A fitted model's guesses for materials that may not exist (not first-principles results)

crystal  space group  system  method  remark  result
Ta-Mo compound Ta$_5$Mo$_3$  P4/mmm  -  ML-r2SCAN meta-GGA  without LO-TO splitting  highest Γ-point phonon frequency 238 1/cm
alpha-hexaboron monoxide  -  F$_{\mathrm{O}}$  ML-HSE06 hybrid DFT  further charges may be stable  (+/0) thermodynamic transition level above the valence band edge 2.56 eV